ML SnO contacted by Cu(100); ML-r²SCAN+rVV10 with HSE06 band edges (remark: this method failed a lab check); n-type SBH 1.59 eV